Rough figures, taken from calculations and perturbed at random

approximate HSE06 gives the N_O–S_O pair in low quartz (silica) (remark: the host may rearrange around N_O–S_O(+3); N_O–S_O(+3) may not be converged; the host may rearrange around N_O–S_O(+2)) a (3+/2+) level relative to the valence band maximum of 0.22 eV. approximate r²SCAN predicts that Sn_i migration in germania (space group P4_2/mnm, No. 136) (rutile, q = +2) (remark: r2SCAN's barrier changed by -0.31 eV from the smaller supercell to the larger, so it may not be converged in the cell's size; In r2SCAN, at the highest saddle, a mostly filled level lies 0.25 eV above the host's conduction edge, so with that method's gap the defect may not hold this charge there) has a 2D migration barrier in the (0 0 1) plane of 3.39 eV. approximate HSE06 predicts that the In_Hf–La_Hf pair in monoclinic hafnia (space group P2_1/c, No. 14) (remark: the host may rearrange around In_Hf–La_Hf(0)) has an association energy (> 0 is attractive) for In_Hf^0 + La_Hf^0 -> (In_Hf–La_Hf)^0 of 1.34 eV. approximate HSE06 predicts that the F_O–Nb_Zr pair in baddeleyite (zirconium dioxide) has an association energy (> 0 is attractive) for F_O^+ + Nb_Zr^+ -> (F_O–Nb_Zr)^2+ of -0.23 eV. approximate HSE06 gives the Ge_Ga–H_i pair in wurtzite gallium nitride an association energy (> 0 is attractive) for neutral defects of 1.59 eV. approximate HSE06 predicts that S on O's site next to a vacancy of O in beta-Ga2O3 (space group C2/m) (remark: S_O–v_O(+6) may not be converged; the host may rearrange around S_O–v_O(+6); S_O(+4) may not be converged; the host may rearrange around S_O(+4)) has an association energy (> 0 is attractive) for S_O^4+ + V_O^2+ -> (S_O–V_O)^6+ of -1.66 eV. approximate HSE06 gives the C_O–Y_Zr pair in HZO (space group Pc, No. 7) (ordered alloy) an association energy (> 0 is attractive) for neutral defects of 2.75 eV. approximate HSE06 predicts that B migration by the interstitial mechanism in La2O3 (space group P-3m1) (hexagonal, charge -1, unpaired electrons: 2) (remark: If the spin changes on the way, to 0 unpaired electrons, the barrier in r2SCAN could be as low as 1.32 eV; If the spin changes on the way, to 0 unpaired electrons, the barrier in HSE06 could be as low as 1.39 eV) has a 2D migration barrier in the (0 0 1) plane of 1.54 eV.